A fitted model's guesses for real and hypothetical materials:

Calculations on SnO2-terminated cubic perovskite-type BaSnO$_{3}$(001) covered by Be(0001) with ML-r²SCAN+rVV10 (remark: this method failed a lab check) yield an interface separation energy of 1.86 J m⁻².

With ML-r²SCAN+rVV10, we obtain for CuPd(110) on Sn-ended SrSnO3(010) (orthorhombic perovskite structure) (remark: this method failed a lab check) an interface separation energy of 1.74 J m⁻².

With ML-r²SCAN+rVV10, we obtain for zircon-type ZrSiO$_{4}$(100) covered by RuAl(110) (remark: this method failed a lab check) an interface separation energy of 1.09 J m⁻².

With ML-r²SCAN+rVV10, we obtain for Co2Si-type Ni$_{2}$Si(101) covered by Zr(0001) (remark: this method failed a lab check) an interface separation energy of 4.40 J m⁻².

With ML-r²SCAN+rVV10, we obtain for rock salt-type CaO(001) covered by RuAl(110) (remark: this method failed a lab check) an interface separation energy of 1.05 J m⁻².

With ML-r²SCAN+rVV10, we obtain for β-NaFeO2-type MgSiN$_{2}$(100) covered by Ta(110) (remark: this method failed a lab check) an interface separation energy of 2.89 J m⁻².

With ML-r²SCAN+rVV10, we obtain for Ti-terminated aluminium diboride-type TiB$_{2}$(0001) covered by Ni(111) (remark: this method failed a lab check) an interface separation energy of 5.57 J m⁻².

With ML-r²SCAN+rVV10, we obtain for fluorite-type ThO$_{2}$(110) covered by Pb(111) (remark: this method failed a lab check) an interface separation energy of 0.62 J m⁻².

Calculations on MnP-type PtSi(011) covered by Li(110) with ML-r²SCAN+rVV10 (remark: this method failed a lab check) yield an interface separation energy of 2.41 J m⁻².

Calculations on C40-type NbSi$_{2}$(11$\bar{2}$1) covered by Ti(0001) with ML-r²SCAN+rVV10 (remark: this method failed a lab check) yield an interface separation energy of 4.48 J m⁻².

Calculations on bixbyite-type Sc$_{2}$O$_{3}$(110) covered by Ca(001) with ML-r²SCAN+rVV10 (remark: this method failed a lab check) yield an interface separation energy of 1.11 J m⁻².

Calculations on Si$_{3}$N$_{4}$(10$\bar{1}$0) (α-silicon nitride type) covered by Re(0001) with ML-r²SCAN+rVV10 (remark: this method failed a lab check) yield an interface separation energy of 2.72 J m⁻².

Calculations on fluorite-type SrF$_{2}$(111) covered by Pt(001) with ML-r²SCAN+rVV10 (remark: this method failed a lab check) yield an interface separation energy of 0.55 J m⁻².

With ML-r²SCAN+rVV10, we obtain for rhenium diboride-type ReB$_{2}$(10$\bar{1}$0) covered by Re(0001) (remark: this method failed a lab check) an interface separation energy of 5.39 J m⁻².

With ML-r²SCAN+rVV10, we obtain for Ta-terminated TaN(10$\bar{1}$2) (tungsten carbide type) covered by Cd(0001) (remark: this method failed a lab check) an interface separation energy of 2.52 J m⁻².

Calculations on zircon-type HfSiO$_{4}$(100) covered by V(110) with ML-r²SCAN+rVV10 (remark: this method failed a lab check) yield an interface separation energy of 1.78 J m⁻².

With ML-r²SCAN+rVV10, we obtain for wurtzite-type AlN(10$\bar{1}$0) covered by Ni(111) (remark: this method failed a lab check) an interface separation energy of 2.57 J m⁻².

Calculations on Al3Sc(111) on MoSi2(101) (molybdenum disilicide structure) with ML-r²SCAN+rVV10 (remark: this method failed a lab check) yield an interface separation energy of 2.77 J m⁻².

Calculations on HfO$_{2}$(110) (polar orthorhombic hafnia type) covered by CuAu(101) with ML-r²SCAN+rVV10 (remark: this method failed a lab check) yield an interface separation energy of 1.24 J m⁻².

With ML-r²SCAN+rVV10, we obtain for Pd(001) on ZnTiO3(0001) (ilmenite structure) (remark: this method failed a lab check) an interface separation energy of 1.31 J m⁻².

Calculations on lithium niobate-type LiTaO$_{3}$(11$\bar{2}$0) covered by RuAl(110) with ML-r²SCAN+rVV10 (remark: this method failed a lab check) yield an interface separation energy of 1.64 J m⁻².

Calculations on ThH2-type Pt$_{2}$Si(101) covered by Ti(0001) with ML-r²SCAN+rVV10 (remark: this method failed a lab check) yield an interface separation energy of 4.37 J m⁻².

Calculations on MoSi-terminated A15-type Mo$_{3}$Si(001) covered by Ru(0001) with ML-r²SCAN+rVV10 (remark: this method failed a lab check) yield an interface separation energy of 4.69 J m⁻².

Calculations on Cu(001) on ZnAl2O4(001) (spinel structure) with ML-r²SCAN+rVV10 (remark: this method failed a lab check) yield an interface separation energy of 0.96 J m⁻².

Calculations on Ru-terminated caesium chloride-type RuSi(111) covered by Tl(0001) with ML-r²SCAN+rVV10 (remark: this method failed a lab check) yield an interface separation energy of 1.64 J m⁻².

Calculations on Si$_{3}$N$_{4}$(10$\bar{1}$0) (α-silicon nitride type) covered by Mo(110) with ML-r²SCAN+rVV10 (remark: this method failed a lab check) yield an interface separation energy of 3.30 J m⁻².

With ML-r²SCAN+rVV10, we obtain for YB-terminated aluminium diboride-type YB$_{2}$(11$\bar{2}$1) covered by In(101) (remark: this method failed a lab check) an interface separation energy of 1.85 J m⁻².

Calculations on rock salt-type VN(001) covered by Au(111) with ML-r²SCAN+rVV10 (remark: this method failed a lab check) yield an interface separation energy of 1.47 J m⁻².

Calculations on Rh(001) on N-ended Ti3AlN(001) (antiperovskite structure) with ML-r²SCAN+rVV10 (remark: this method failed a lab check) yield an interface separation energy of 4.87 J m⁻².

Calculations on CuZn(110) on Nb2C(01−12) (anti-CdI2 structure) with ML-r²SCAN+rVV10 (remark: this method failed a lab check) yield an interface separation energy of 3.11 J m⁻².

Calculations on scheelite-type CaWO$_{4}$(001) covered by Ni(111) with ML-r²SCAN+rVV10 (remark: this method failed a lab check) yield an interface separation energy of 0.82 J m⁻².

Calculations on Ag(111) on ZrSi(111) (FeB structure) with ML-r²SCAN+rVV10 (remark: this method failed a lab check) yield an interface separation energy of 2.11 J m⁻².